ML estimates (not simulated directly).

When PtMg₂LaGe(103) [I4mm, tetragonal] is calculated with an ML model of the study of adsorption in HSE06 (starting from r2SCAN's structures), the adsorption energy of H2O by HSE06 is -0.7 eV.
When a largely disordered CaNb gate electrode on a-HfSiO₄ is calculated with ML-r2SCAN meta-GGA (remark: a learned potential made the glass), the unrelaxed work of separation is 3.2 J/m².
We ran ML-r2SCAN+rVV10 on Cu₂Ge₃Te₄ [C2/m, monoclinic] and found that its hole mass is 0.18 m_e.
We ran ML-r2SCAN+rVV10 on BL V₂TiSe₄ (remark: this method failed a lab check) and found that its work of separation is 0.35 J/m².